Rough figures, taken from calculations and perturbed at random

1. m-HfO2, Si incorporated on the Hf sublattice neighboring N in an interstitial position: approximate HSE (2+/+) charge transition level above the VBM 2.42 eV
2. 4H-SiC (P6_3mc, No. 186), Mg incorporated on the Si sublattice neighboring a Si-on-C antisite defect: approximate HSE (remark: Mg_Si–Si_C(+4) may not be converged) (4+/3+) charge transition level above the VBM 0.35 eV